Approximate values from a learned model for known or invented materials (not first-principles results):

With ML-r²SCAN, we obtain for non-crystalline Si0.54Sr0.37Ta0.09O1.675 (remark: a learned potential made the glass) a per-atom formation energy of -3.10 eV per atom.

Calculations on non-crystalline LaSiOxNy (La:Si = 63:37, O:N = 63:37) with ML-r²SCAN (remark: a learned potential made the glass) yield a per-atom formation energy of -2.65 eV per atom.

Calculations on non-crystalline As0.35Sb0.15Se0.5 with ML-r2SCAN+D3 (remark: a learned potential made the glass) yield a per-atom formation energy of -0.05 eV per atom.

With ML-r²SCAN, we obtain for non-crystalline SiAlScTiOxNy (Si:Al:Sc:Ti = 40:32:19:9, O:N = 75:25) (remark: a learned potential made the glass) a per-atom formation energy of -2.63 eV per atom.

Calculations on non-crystalline Bi0.08Ge0.14Te0.78 with ML-r2SCAN+D3 (remark: a learned potential made the glass) yield a per-atom formation energy of 0.04 eV per atom.

With ML-r²SCAN, we obtain for amorphous Si46Y36Mg10La8 oxide (remark: a learned potential made the glass) a per-atom formation energy of -3.33 eV per atom.

Calculations on a-Si–Ti–Al–O (30.77 at.% Si, 2.01 at.% Ti, 0.67 at.% Al and 66.56 at.% O) with ML-r²SCAN (remark: a learned potential made the glass) yield a per-atom formation energy of -2.93 eV per atom.

Calculations on non-crystalline Al0.11As0.47Se0.16S0.26 with ML-r2SCAN+D3 (remark: a learned potential made the glass) yield a per-atom formation energy of -0.23 eV per atom.

Calculations on amorphous S68Mg32 oxynitride with 14% N with ML-r²SCAN (remark: a learned potential made the glass) yield a per-atom formation energy of -2.17 eV per atom.

Calculations on amorphous Si15Ge4Se67Te14 with ML-r2SCAN+D3 (remark: a learned potential made the glass) yield a per-atom formation energy of -0.16 eV per atom.

With ML-r2SCAN+D3, we obtain for non-crystalline As0.31Te0.43S0.26 (remark: a learned potential made the glass) a per-atom formation energy of 0.05 eV per atom.

Calculations on non-crystalline SiYAlOxNy (Si:Y:Al = 84:10:6, O:N = 91:9) with ML-r²SCAN (remark: a learned potential made the glass) yield a per-atom formation energy of -2.80 eV per atom.